Rough figures, taken from calculations and perturbed at random

formula  system  functional  energy of the +2/+1 transition below the conduction band bottom [eV]
diamond  O on the C site  approximate HSE06  5.29